Predictions of a model fitted to DFT for materials that may not exist:

With ML-r2SCAN, we obtain for a (104)-oriented Rh₂Ni₁₄FeAl₂Mn surface (space group P4/mmm, no. 123) a S adsorption energy (r2SCAN) of -2.3 eV. Calculations on H-terminated diamond(111) contacted by PdH with ML-r²SCAN with HSE06 band edges (remark: this method failed a lab check) yield an n-type Schottky barrier of 4.7 eV. Calculations on the (103) surface of AlNi2Ge2 (space group I4/mmm) with ML-RPBE yield an E_ads(H) from RPBE of 0.1 eV. With ML-r²SCAN+rVV10, we obtain for BL Ni₃Te₄ (remark: this method failed a lab check) a work of separation of 0.60 J m⁻². With ML-r²SCAN+rVV10, we obtain for CaN₄H₁₆B₂ (space group C2/m, no. 12) a bulk modulus B of 18 GPa. With ML-HSE06, we obtain for amorphous silicon scandium oxynitride (Sc/(Si+Sc) = 0.28, N/(N+O) = 0.39) (remark: a learned potential made the glass) a predicted electronic band gap taking tail states into account of 4.2 eV. Calculations on Zr2Ni2InBi (space group Pm) with ML-r2SCAN yield a hole effective mass of 0.9 mₑ. With ML-r²SCAN on a learned potential's paths, we obtain for vacancy-mediated Cu self-diffusion in In₃CuSr₄ (space group Pmm2, no. 25) (path: the easiest) an activation energy for migration of 1.0 eV. With ML-r²SCAN+rVV10 with HSE06 band edges, we obtain for a cubic Cs₂PbCl₆(110)/cubic BeS(110) junction a ΔEv (film relative to the substrate) of -1.4 eV. Calculations on cubic CeO₂(111) contacted by orthorhombic ZrGe₂(010) with ML-r²SCAN+rVV10 with HSE06 band edges (remark: this method failed a lab check) yield an n-type Schottky barrier of 0.7 eV. With ML-r²SCAN+rVV10 with HSE06 band edges, we obtain for an orthorhombic LaGaO₃(100)/orthorhombic Bi₂TeO₆(010) junction a ΔEv (film relative to the substrate) of -0.2 eV. With ML-r²SCAN+rVV10, we obtain for Cr(110) on BiOCl(001) (matlockite structure) (remark: this method failed a lab check) a work of separation of 0.8 J m⁻². Calculations on Cu₇ZnLa₁₆S₃₂ (space group P-6, no. 174) with ML-r2SCAN yield a predicted Eg of 0.0 eV. Calculations on interstitial Cu in Rh₃Pa₃Sb₄ (space group I-43d, no. 220) with ML-HSE06 (remark: further charges may be stable) yield a charge-state transition level (0/+) referenced to the VBM of 0.7 eV. Calculations on the junction between SrZrO₃ and BiAl₀.₅Y₀.₅O₃, pseudomorphic on KTaO₃(001) with an ML model of a dielectric-dependent hybrid + SOC (remark: this method failed a lab check) yield a ΔEc (second layer relative to the first layer) of -1.4 eV. With an ML model of the study of a defect (r²SCAN, against HSE06's band edges), we obtain for interstitial H in PbSn₃O₈ (space group I-42m, no. 121) (remark: further charges may be stable) a defect formation energy E_f (EF at midgap, most favorable chemical potentials) of -0.7 eV. With ML-r2SCAN, we obtain for W₀.₆₄Fe₀.₃₆ metallic glass (remark: a learned potential made the glass) a formation energy per atom (E_form) of 0.4 eV/atom. With an ML model of a dielectric-dependent hybrid + SOC, we obtain for the junction between LaGaO₃ and YSc₀.₂₅In₀.₇₅O₃, pseudomorphic on SrTiO₃(001) (remark: this method failed a lab check) a ΔEv (first layer relative to the second layer) of -0.1 eV. Calculations on a (110)-oriented GaRh surface (space group P4/mmm, no. 123) with ML-r2SCAN yield a work function of 4.8 eV. With ML-r²SCAN with HSE06's shift, we obtain for a-S-As (20 at.% As, balance S) (remark: a learned potential made the glass; this method failed a lab check) a predicted Eg (Tauc) of 2.3 eV. Calculations on Ge-site Sb in Al₂ZnGeN₄ (space group I-42m, no. 121) with an ML model of the study of a defect (r²SCAN, against HSE06's band edges) (remark: further charges may be stable) yield a defect formation energy E_f (EF at midgap, most favorable chemical potentials) of 2.5 eV. With ML-r²SCAN+rVV10, we obtain for Ni(111) on Ti-ended TiB2(0001) (aluminium diboride structure) (remark: this method failed a lab check) a work of separation of 5.6 J m⁻². Calculations on a neutral vacant O site in IrGaLa₂O₆ (space group P2₁/c, no. 14) (O-rich limit) with ML-r2SCAN yield a defect formation energy of 4.1 eV. Calculations on a (111)-oriented BaSF surface (space group P4/nmm, no. 129) with ML-r2SCAN yield a surface formation energy of 0.4 J m⁻².